| Formula | Symmetry | Theory | Result |
|---|---|---|---|
| SrLaInIr | P-4m2, tetragonal | ML-DFT-r2SCAN | plasma energy ħω_p 3.35 eV |
| CoSc2VN4 | P2_1/c, monoclinic | ML-DFT-r2SCAN | plasma energy ħω_p 1.30 eV |
| Cs2HgInBr6 | Fm-3m | ML-r2SCAN+rVV10 | plasma energy ħω_p 2.62 eV |
| Hf7Ni10 | Cmce, orthorhombic | ML-DFT-r2SCAN | plasma energy ħω_p 2.21 eV |
| TaZnGa | Imma, orthorhombic | ML-DFT-r2SCAN | plasma energy ħω_p 2.48 eV |
| Ir3Ge2 | Cmcm, orthorhombic | ML-r2SCAN, from the Fermi surface | directionally averaged Drude plasma energy 3.87 eV |
| Y9Zn2Ga | P4/mmm, tetragonal | ML-DFT-r2SCAN | plasma energy ħω_p 2.12 eV |
| Sr2Rh5Ga4 | Fmmm | ML-DFT-r2SCAN | plasma energy ħω_p 3.23 eV |
| Hf4AlGa3Si4Ni4 | I-4, tetragonal | ML-DFT-r2SCAN | plasma energy ħω_p 2.47 eV |
| Ba2Pt4IZn3 | P-4m2 | ML-DFT-r2SCAN | plasma energy ħω_p 3.33 eV |
| V4SbS8 | F-43m, cubic | ML-DFT-r2SCAN | plasma energy ħω_p 1.18 eV |
| Fe3CoP4 | Pm, monoclinic | ML-DFT-r2SCAN | plasma energy ħω_p 2.11 eV |
| YNiRhIn | F-43m, cubic | ML-DFT-r2SCAN | plasma energy ħω_p 5.06 eV |
| SrTiPt | P4/nmm, tetragonal | ML-DFT-r2SCAN | plasma energy ħω_p 3.13 eV |
| Hf2SnSi | Pmma, orthorhombic | ML-DFT-r2SCAN | plasma energy ħω_p 3.47 eV |
| CaZnCr2InNi3 | Immm, orthorhombic | ML-DFT-r2SCAN | plasma energy ħω_p 2.48 eV |
| YAs3 | R-3m, rhombohedral | ML-r2SCAN+rVV10 | plasma energy ħω_p 1.70 eV |
| Mg4Au3Cu | P4/mmm, tetragonal | ML-DFT-r2SCAN | plasma energy ħω_p 8.13 eV |
| Ca2ZnSn2 | C2/m | ML-DFT-r2SCAN | plasma energy ħω_p 1.57 eV |
| ScPdSb | P4/mnc, tetragonal | ML-DFT-r2SCAN | plasma energy ħω_p 0.99 eV |
| Sr2B6Al | C2/m, monoclinic | ML-DFT-r2SCAN | plasma energy ħω_p 3.15 eV |
| Si2B3As5Pd5 | P4/nmm, tetragonal | ML-DFT-r2SCAN | plasma energy ħω_p 2.96 eV |
| Ba3PdP4 | Immm | ML-r2SCAN+rVV10 | plasma energy ħω_p 1.25 eV |
| PrNiN2 | Amm2, orthorhombic | ML-DFT-r2SCAN | plasma energy ħω_p 2.73 eV |